Output of a DFT surrogate (not simulated directly):

Calculations on TbN(100) with a GeSe(001) overlayer with ML-r²SCAN+rVV10 with HSE06 band edges (remark: 4f levels left out) yield a VBM of GeSe relative to TbN of 0.39 eV.
Calculations on NaRhO₂(011̄2) with a ZrSiO₄(110) overlayer with ML-r²SCAN+rVV10 with HSE06 band edges yield a VBM of ZrSiO₄ relative to NaRhO₂ of -3.01 eV.